These calculated values have been blurred a little, so none is exact

Q: What does approximate HSE06 give for Mg on Si's site next to a vacancy of C in 4H-SiC in P63mc (remark: at or just beyond a band edge in HSE06)?
A: The ε(2+/1+) − Ev is 0.03 eV.